According to ML-hybrid DFT (HSE06), Rb2NaZn2H5C4O14 (space group P21/c) has a predicted band-gap energy of 6.29 eV. At the ML-hybrid DFT (HSE06) level, Cl4MgNaRb (space group Pnma) shows a predicted band-gap energy of 6.33 eV.